Estimates for ideal, clean interfaces

Compound & Method & Remark & Work of separation [J/m²] \\
\hline
Fm-3m Ca(100) on P63/mmc NiSb(10-11) & ML-r²SCAN+rVV10 & - & 2.12 \\
hexagonal YGa2 (11-20)/tetragonal Hf2Ge (211) stack & ML-r²SCAN+rVV10 & - & 2.81 \\
hexagonal Co (0001)/hexagonal PdTe (0001) stack & ML-r²SCAN+rVV10 & - & 2.34 \\
monoclinic NbSb2 (10-1)/L12 VRh3 (100) stack & ML-r²SCAN+rVV10 & - & 2.98 \\
cubic PtP2 (110)/orthorhombic Bi2S3 (100) stack & ML-r²SCAN+rVV10 & - & 0.69 \\
tetragonal AgLaOS (001)/rhombohedral RbYS2 (0001) stack & ML-r²SCAN+rVV10 & - & 0.87 \\
hexagonal LaZn5 (0001)/orthorhombic RuGa2 (001) stack & ML-r²SCAN+rVV10 & this method failed a lab check: work of separation & 3.05 \\
Pnma ZrPtGe(100) on P63/mmc NiSb(10-10) & ML-r²SCAN+rVV10 & - & 3.19 \\
cubic C (100)/half-Heusler LiZnN (110) stack & ML-r²SCAN+rVV10 & - & 2.54 \\
tetragonal Ni2B (211)/face-centered cubic Ni (111) stack & ML-r²SCAN+rVV10 & - & 4.49 \\
monoclinic Ta6S (001)/delafossite PtCoO2 (0001) stack & ML-r²SCAN+rVV10 & - & 7.32 \\
Fm-3m PtIn2(110) on P-3m1 SnS2(0001) & ML-r²SCAN+rVV10 & this method failed a lab check: work of separation & 0.63 \\
cubic PtSn2 (111)/orthorhombic CoAsS (100) stack & ML-r²SCAN+rVV10 & this method failed a lab check: work of separation & 1.1 \\
rhombohedral Y2C (0001)/hcp Er (10-11) stack & ML-r²SCAN+rVV10 & - & 2.02 \\
cubic ScPd3 (111)/cubic Ir (111) stack & ML-r²SCAN+rVV10 & - & 4.52 \\
Fm-3m Cu(110) on F-43m CdTe(110) & ML-r²SCAN+rVV10 & this method failed a lab check: work of separation & 1.24 \\
tetragonal Co2B (101)/orthorhombic CoB (210) stack & ML-r²SCAN+rVV10 & - & 4.32 \\
tetragonal BaNb7O9 (001)/tetragonal PdHg (101) stack & ML-r²SCAN+rVV10 & - & 1.06 \\
tetragonal NbP (001)/zircon-type HfSiO4 (101) stack & ML-r²SCAN+rVV10 & this method failed a lab check: work of separation & 2.03 \\
Cmcm NbB(010) on P63/mmc Ta4AlC3(0001) & ML-r²SCAN+rVV10 & - & 4.77 \\
monoclinic Bi2O3 (010)/marcasite-type OsSb2 (010) stack & ML-r²SCAN+rVV10 & - & 0.29 \\
cubic AlSb (110)/pyrite-type RuTe2 (100) stack & ML-r²SCAN+rVV10 & - & 1.09 \\
CoAl (110)/CaMoO4 (001) interface & ML-r²SCAN+rVV10 & this method failed a lab check: a work of adhesion's change between two substrates & 1.06 \\
Fm-3m LaS(100) on Pnma LaAsTe(100) & ML-r²SCAN+rVV10 & this method failed a lab check: work of separation & 1.14 \\